Estimates from a network trained on simulations for known or invented materials (not first-principles results)

[ML-r2SCAN with HSE06 band edges] Nd2 O2 Se1 in Pmmm, selenium antisite on the oxygen site (Se_O), defect formation energy minimized over growth conditions (remark: further charges may be stable): E_f(q = -1, EF = E_VBM) = 5.60 eV